Values estimated by a neural network for real and hypothetical materials (not simulated directly).

ML-r²SCAN+rVV10 gives Hf2AsNSe (R3m, rhombohedral) a formation energy of -1.49 eV/atom.
ML-r2SCAN predicts that Tl2Hg(TiO3)2 (C2/c, monoclinic) has a hole mass of 1.40 m_e.
ML-r²SCAN+rVV10 gives the (11-2) surface plane of C20H14O4 (P-1, triclinic) (from the bulk band edges) an ionization energy of 5.66 eV.
ML-r²SCAN+rVV10 gives C9H10CdNO2 (P2_1, monoclinic) a hole mass of 6.6 m_e.
ML-r2SCAN gives the (10-1) surface plane of Li3In2GaBi3SbTe12 (P2_1/c, monoclinic) an ionization energy of 5.06 eV.
ML-r2SCAN gives NaLiB2C2 (Aem2, orthorhombic) an estimated band gap of 0.69 eV.
ML-r²SCAN+rVV10 gives amorphous 48.7In2O3·28.3Ga2O3·23SnO2 (remark: a learned potential made the glass) a Young's modulus of 114 GPa.
ML-r²SCAN+U predicts that Ra2Fe2O5 (Cccm, orthorhombic) has a formation energy of -2.25 eV/atom.
ML-r2SCAN gives In3Ca on amorphous HfO2 (remark: a learned potential made the glass; this method failed a lab check) an effective work function of 3.38 eV.
ML-r²SCAN+rVV10 with HSE06 band edges predicts that the Ga(010)–single-layer HfS2 interface (remark: this method failed a lab check) has an electron barrier of 0.30 eV.
ML-HSE06 predicts that CaMgF4 (I41/a) has an electronic permittivity of 2.04.
ML-r²SCAN+U gives Th3V2O9 (C2/c, monoclinic) (remark: without LO-TO splitting) a highest zone-center phonon frequency of 712 cm-1.
ML-r2SCAN gives KLiTiS3 (C2/c, monoclinic) (remark: without LO-TO splitting) a highest zone-center phonon frequency of 466 cm-1.
ML-r²SCAN+rVV10 gives CsNdCS4 (Pnma, orthorhombic) a mean electron effective mass of 1.12 m_e.
ML-r2SCAN gives the (10-1) surface plane of ZrTi2 (C2/m, monoclinic) a work function of 3.51 eV.
ML-r²SCAN+rVV10 with HSE06 band edges predicts that Au(111) on a Mg-terminated cubic perovskite-structured KMgF3(001) substrate has an electron barrier of 5.48 eV.
ML-HSE06 with spin–orbit coupling predicts that the junction between Ga0.9375In0.0625N and GaN (substrate: AlN(0001)) (remark: this method failed a lab check) has a hole barrier from the first layer into the second of 0.10 eV.
ML-r2SCAN predicts that Sr4Ca11AgO16 (P1, triclinic) has a mean electron effective mass of 8.8 m_e.
ML-r²SCAN+rVV10 with HSE06 band edges gives Ru(10-10) on Sc2O2S(0001) (remark: this method failed a lab check) an electron barrier of 1.36 eV.
ML-r2SCAN gives Sr4In3Ge (Pmm2, orthorhombic) a plasma frequency of 2.25 eV.
ML-r²SCAN+rVV10 predicts that ZnCd4Bi2S8 (R-3c) has a mean electron effective mass of 0.42 m_e.
ML-r2SCAN gives Cu5Ca4 (I4/mmm, tetragonal) a shear modulus of 19.6 GPa.
ML-r2SCAN predicts that NaSrGaTeO6 (I-4, tetragonal) has a mean electron effective mass of 0.32 m_e.
ML-r²SCAN with HSE06 band edges predicts that the Se self-interstitial (Se_i) in CuAsTeSe (P3m1, trigonal) (remark: further charges may be stable) has a transition level above valence band (+1/0) of 0.27 eV.